Properties predicted by machine learning (not first-principles results)

At the ML model of a dielectric-dependent hybrid+SOC level, the Sr0.5Pb0.5ZrO3/Sr0.5Ca0.5HfO3 heterojunction, strained to BiInO3 (001) (remark: this method failed a lab check) shows a valence band offset (Sr0.5Pb0.5ZrO3 relative to Sr0.5Ca0.5HfO3) of 1.25 eV.

According to ML-HSE06+SOC, the GaAs/Al0.5625Ga0.4375As0.75P0.25 heterojunction, strained to GaAs (001) (remark: this method failed a lab check) has a valence band offset (GaAs relative to Al0.5625Ga0.4375As0.75P0.25) of 0.41 eV.

At the ML-DD-RSH-CAM level, a W dopant on a Nb site (WNb) in orthorhombic niobium palladium selenide Nb2Pd3Se8 [Pbam, orthorhombic] (remark: further charges may be stable) shows a (+1/0) level relative to the valence band maximum of 0.86 eV.

At the ML-r2SCAN meta-GGA level, amorphous Nb24As23Se53 (remark: a learned potential made the glass) shows a zero-frequency dielectric constant of 14.9.

At the ML-r²SCAN with HSE06 band edges level, TaGe2 on diamond(110) (remark: this method failed a lab check) shows an n-SBH of 4.29 eV.

According to ML-r2SCAN meta-GGA, Ba3Nb14Ga5Au4 [Pm] has a modulus of rigidity of 27.4 GPa.

According to ML-r²SCAN+rVV10, tetragonal cesium thallium palladium chloride CsTlPdCl4 [P4/mmm, tetragonal] has an effective hole mass of 1.92 m0.

At the ML-r²SCAN+rVV10, without spin-orbit coupling, over all directions level, monoclinic BeAs2O6 [C2/c, monoclinic] shows a me* of 0.55 m0.

According to an ML model of the study of adsorption in HSE06+D4 (starting from r²SCAN+rVV10's structures), the (111) surface of NiBi [Cmcm] has a HSE06+D4 adsorption energy of hydrogen of -0.32 eV.

At the ML-r2SCAN meta-GGA level, trigonal Tl4Sc3C2O7 [P-3m1, trigonal] shows a formation energy of -2.03 eV atom⁻¹.

According to ML-r²SCAN+rVV10, orthorhombic lanthanum lead antimonide La4PbSb2 (100) [Pmmm, orthorhombic] has a γ_surf of 0.93 J/m².

At the ML-HSE06 hybrid DFT level, orthorhombic cesium copper silver iodide CsCuAgI3 [Pnnm, orthorhombic] shows a high-frequency dielectric constant of 3.89.